Machine-learning estimates, not calculations

Compound; Theory; Remark; Result
film of Ag(111) [Fm-3m] on NiSi(111) [Pnma]; surrogate r2SCAN+rVV10; -; work of interfacial separation 2.34 J/m^2
film of Ag(111) [Fm-3m] on BaCl2(001) [Pnma]; surrogate r2SCAN+rVV10; this method failed a lab check: work of separation; work of interfacial separation 0.49 J/m^2
film of MgBr2(0001) [P-3m1] on MgSb2O6(001) [P4_2/mnm]; surrogate r2SCAN+rVV10; -; work of interfacial separation 0.26 J/m^2
film of Ni3N(10-11) [P6_322] on HgIn(11-20) [R-3m]; surrogate r2SCAN+rVV10; -; work of interfacial separation 3.04 J/m^2
film of Ta(110) [Im-3m] on MoO3(100) [Pnma]; surrogate r2SCAN+rVV10; this method failed a lab check: work of separation; work of interfacial separation 3.9 J/m^2
film of TiAl(110) [P4/mmm] on Au2O3(110) [Fdd2]; surrogate r2SCAN+rVV10; this method failed a lab check: work of separation; work of interfacial separation 8.02 J/m^2
film of Li2S(111) [Fm-3m] on Sr4P2O(001) [I4/mmm]; surrogate r2SCAN+rVV10; -; work of interfacial separation 0.73 J/m^2
CuZn(110) on V-ended SrVO3(001) (cubic perovskite structure); surrogate r2SCAN+rVV10; this method has passed no lab check, and failed one on pairs that react; work of separation (WoS) 1.12 J/m^2
film of Pt2Si(101) [I4/mmm] on Zr2Si(211) [I4/mcm]; surrogate r2SCAN+rVV10; -; work of interfacial separation 3.4 J/m^2
Be(0001) on Zr-ended CaZrO3(010) (orthorhombic perovskite structure); surrogate r2SCAN+rVV10; this method failed a lab check: a work of adhesion's change between two substrates; work of separation (WoS) 1.46 J/m^2
film of BaCl2(100) [Pnma] on BaHBr(001) [P4/nmm]; surrogate r2SCAN+rVV10; -; work of interfacial separation 0.56 J/m^2
film of YSi2(001) [I4_1/amd] on HgI2(001) [P4_2/nmc]; surrogate r2SCAN+rVV10; this method failed a lab check: work of separation; work of interfacial separation 0.36 J/m^2